formula; functional; remark; electron barrier from the first layer into the second [eV]
CdS0.3125Se0.6875/In0.6875Al0.125Ga0.1875P, (001) orientation, at the in-plane lattice constant of Zn0.375Cd0.625Se; ML-HSE06+SOC; this method failed a lab check; 0.5